Estimates, from a fitted model

# ML-estimated band gap [eV]; ML-estimated elastic modulus [GPa]; ML-estimated relative permittivity; ML-estimated optical dielectric constant
Ag3ZnB5O10 3.28 124 7.3 3.18
Mg4.85Ba0.15SeTe4 3.20 35.5 7.8 4.89
Sn0.78Ge0.22Se 0.91 41.4 32.2 15.8
InBaCO4F 4.49 86 12.2 2.99
Bi1.85Sb0.15MoO6 2.52 94 42.8 6.0
NbLa2NaO6 3.98 129 24.3 4.25
Sr0.2Pb0.8Se (Fm-3m) 0.64 66 126 16.7
BaCuO2 (P4/mmm) 1.43 122 15.0 5.3
SrHf0.55Ti0.45O3 3.53 250 57 4.48
Cs2SnI3.91Br2.09 1.52 13.7 8.2 4.21
Li2Co0.75Ni0.25Ge3S8 2.26 47.5 8.5 5.2
RbNb3S2O12 3.41 80 26.8 3.89
Na3Tl0.75Fe0.25N2 0.95 51 12.5 5.5
GePt2S6 1.44 77 13.2 11.0
SbHP4O12 (P-1) 5.10 56 8.4 2.84
TlSbI4 1.93 18.3 22.9 7.3